Values estimated by a neural network for possibly hypothetical materials

AcIO5 (space group No. 12), oxygen-site vacancy (V_O) by ML-r²SCAN with HSE06 band edges (remark: further charges may be stable) → E(0/-1) - E_VBM 2.63 eV
DyMoO4Cl (space group No. 12) by ML-r²SCAN → m_e* 1.51 m0
magnesium zinc selenide (MgZn3Se4) (space group No. 215) by ML-r²SCAN → electronic contribution to the dielectric constant from r2SCAN 5.76
Tl4OBr2 (space group No. 11), (10-1)-oriented surface, from the bulk band edges by ML-HSE → ionisation energy 5.12 eV
B4C (space group No. 166), silicon-on-carbon substitution (Si_C), at the allowed chemical potentials that minimize its formation energy by ML-r²SCAN with HSE06 band edges (remark: further charges may be stable) → formation energy ΔE_f with the Fermi level at the center of the bandgap 0.35 eV
Ta6Zn7 (space group P6/m) by ML-r²SCAN → estimated VBM–CBM gap 0.00 eV
copper tantalum niobium selenide (Cu6TaNbSe8) (space group No. 216), nitrogen-on-selenium substitution (N_Se), at the allowed chemical potentials that minimize its formation energy by ML-r²SCAN with HSE06 band edges (remark: further charges may be stable) → formation energy ΔE_f with the Fermi level at the center of the bandgap 2.16 eV
Mg12Ru4W2O27 (space group C2/c) by ML-r²SCANh → E_form -2.32 eV per atom
(H3O)4NbScF12 (space group No. 2) by ML-r²SCAN+rVV10 → modulus of rigidity 9.6 GPa
Fm-3m Rb2PbCl6(110) on Fm-3m Cu(100), fit 3 by ML-r²SCAN+rVV10 (remark: this method failed a lab check) → work of separation (WoS) 1.47 J m⁻²
NiS(11-20) contact to NdOCl(001) by ML-r²SCAN+rVV10 with HSE06 band edges (remark: this method failed a lab check; 4f levels left out) → Schottky barrier to the conduction band 3.32 eV
Li6AsS5I (space group No. 2) by ML-r²SCAN → compression modulus 24.8 GPa